Learned estimates of DFT results for known or invented materials.

InRh2Bi (Fm-3m), (331) surface by ML-r²SCAN → surface energy per unit area 0.7 J m⁻²